Estimates, from a fitted model

# ML-estimated bandgap [eV]; ML-estimated heat of formation [eV per atom]
SrBaRbCl5 = 7.2, -2.7
W3Ni2O8 = 1.9, -1.8
MgHfO0.06N1.94 = 2.7, -1.7
Mg2AlAgTe4 = 2.4, -0.73
K6Dy5I4Se7 = 1.9, -1.8
As4CdMgSn2 = 0.70, -0.26
Gd0.85Y0.15BSb2O8 = 3.6, -2.4
BaGa4Se6.2S0.8 = 2.8, -1.1